Estimates for ideal, clean interfaces

the cubic Au(111)/trigonal Sm2O2S(0001) interface was studied in ML-r2SCAN+rVV10 (remark: this method failed a lab check: work of separation), where its work of separation equals 0.82 J m-2. Within ML-r2SCAN+rVV10, a Pb(111) coating on Ta-terminated Ta2B(001) (CuAl2 type) (remark: this method has passed no lab check, and failed one on pairs that react) is found to have a work of separation of 2.44 J m-2. the trigonal SiTe2(0001)/cubic Rh(100) interface was studied in ML-r2SCAN+rVV10, where its work of separation equals 2.7 J m-2. the orthorhombic CuSe2(010)/cubic ZrMo2(110) interface was studied in ML-r2SCAN+rVV10, where its work of separation equals 3.89 J m-2. Within ML-r2SCAN+rVV10, the orthorhombic GaO2H(100)/tetragonal ZrSiO4(110) interface is found to have a work of separation of 1.3 J m-2. a Sn(100) coating on GeO2(101) (rutile structure) was studied in ML-r2SCAN+rVV10 (remark: this method failed a lab check: a work of adhesion's change between two substrates), where its work of separation equals 0.95 J m-2. the orthorhombic PdGe(101)/hexagonal BeO(10-10) interface was studied in ML-r2SCAN+rVV10 (remark: this method failed a lab check: work of separation), where its work of separation equals 0.75 J m-2. Within ML-r2SCAN+rVV10, the hexagonal Ti(10-11)/hexagonal Ti2AlN(0001) interface is found to have a work of separation of 4.6 J m-2. the tetragonal Pt3Ge(101)/cubic HoRh(110) interface was studied in ML-r2SCAN+rVV10, where its work of separation equals 3.44 J m-2. the hexagonal TaSi2(10-11)/hexagonal PtSn(10-11) interface was studied in ML-r2SCAN+rVV10, where its work of separation equals 2.87 J m-2. Within ML-r2SCAN+rVV10, C2/c Cu6Sn5(100) on R-3m Ba3V2O8(01-12) (remark: this method failed a lab check: work of separation) is found to have a work of separation of 0.62 J m-2. the hexagonal YB2(10-10)/cubic BeS(110) interface was studied in ML-r2SCAN+rVV10 (remark: this method failed a lab check: work of separation), where its work of separation equals 1.8 J m-2.